Surrogate-model predictions

{"compound": "bixbyite In2O3", "system": "Ti at an In site beside substitutional S on the O sublattice", "method": "ML-HSE06", "pair binding energy for a Fermi level at the conduction band's bottom [eV]": 0.05}
{"compound": "wurtzite GaN", "space_group": "P63mc", "system": "W-on-Ga substitution immediately neighbouring O at a site normally held by N", "method": "ML-estimated HSE06", "pair binding energy (O_N(+1) + W_Ga(0) + e⁻ → O_N–W_Ga(0)) [eV]": 0.61}
{"compound": "ZB GaAs", "system": "Nb_Ga-Sn_Ga pair", "method": "ML-predicted HSE06", "charge-conserving binding energy for Nb_Ga(+2) + Sn_Ga(+1) → Nb_Ga–Sn_Ga(+3) [eV]": -0.55}
{"compound": "zinc-blende CdTe", "system": "Ga on Cd's site next to Sb on Cd's site", "method": "surrogate HSE06", "pair binding energy (Ga_Cd(+1) + Sb_Cd(+1) → Ga_Cd–Sb_Cd(+2)) [eV]": -0.15}